Estimates for ideal, clean interfaces

ML-predicted r2SCAN+rVV10 gives Fm-3m TbAs(100) on P63/mmc AuSn(10-11) a work of separation (WoS) of 1.18 J m-2. ML-predicted r2SCAN+rVV10 gives PtIn2(111) deposited on ThRh3(111) a work of separation (WoS) of 2.4 J m-2. ML-predicted r2SCAN+rVV10 gives Ti(10-11) deposited on YSi(001) a work of separation (WoS) of 2.92 J m-2. ML-predicted r2SCAN+rVV10 predicts that Ti3InN(100) deposited on Y5Si3(10-10) has a work of separation (WoS) of 2.81 J m-2. ML-predicted r2SCAN+rVV10 gives Ru2B3(10-12) deposited on Ca(100) a work of separation (WoS) of 2.79 J m-2. ML-predicted r2SCAN+rVV10 predicts that Pm-3m NbIr3(110) on Cmce BaB2Se6(001) (remark: this method failed a lab check: work of separation) has a work of separation (WoS) of 2.1 J m-2. ML-predicted r2SCAN+rVV10 gives SrTe(100) deposited on NaI(110) a work of separation (WoS) of 0.3 J m-2. ML-predicted r2SCAN+rVV10 predicts that Fm-3m CeO2(111) on R-3m TlErS2(0001) has a work of separation (WoS) of 0.29 J m-2. ML-predicted r2SCAN+rVV10 predicts that PrScO3(100) deposited on Bi2GeO5(110) has a work of separation (WoS) of 1.48 J m-2. ML-predicted r2SCAN+rVV10 gives V3Sn(110) deposited on Zr5Te6(11-20) a work of separation (WoS) of 3.27 J m-2. ML-predicted r2SCAN+rVV10 gives NiSi2(111) deposited on hexagonal Si3N4(0001) (remark: this method failed a lab check: work of separation) a work of separation (WoS) of 2.39 J m-2. ML-predicted r2SCAN+rVV10 predicts that Zr2InN(0001) deposited on BaAgSb(0001) (remark: this method failed a lab check: work of separation) has a work of separation (WoS) of 0.77 J m-2. ML-predicted r2SCAN+rVV10 predicts that Sn(100) deposited on SnTe(100) (remark: this method failed a lab check: work of separation) has a work of separation (WoS) of 0.64 J m-2. ML-predicted r2SCAN+rVV10 predicts that LaCd(110) deposited on LaRh2(100) has a work of separation (WoS) of 2.82 J m-2. ML-predicted r2SCAN+rVV10 predicts that Mo2N(001) deposited on GaSb(110) (remark: this method failed a lab check: work of separation) has a work of separation (WoS) of 1.51 J m-2. ML-predicted r2SCAN+rVV10 gives HoTl(100) deposited on hexagonal NbN(10-10) a work of separation (WoS) of 3.23 J m-2.